Learned estimates of DFT results for possibly hypothetical materials.

Calculations on monoclinic CdSrK$_{2}$F$_{6}$ in P2$_{1}$/c, No. 14 with ML-r²SCAN and HSE06 yield an electronic permittivity of 2.0. Calculations on the (10-11) surface of Ba5Sb4O15 in P-3m1 with ML-DFT-LDA yield an ionization potential of 4.9 eV. Calculations on amorphous Al86Mg14 oxynitride with 50% N with ML-r²SCAN with HSE06's shift (remark: a learned potential made the glass; this method failed a lab check) yield an estimated Tauc gap of 4.0 eV. Calculations on trigonal Ga$_{15}$Y$_{8}$Sb in P3m1, No. 156 with ML-r²SCAN yield a bulk modulus of 76 GPa.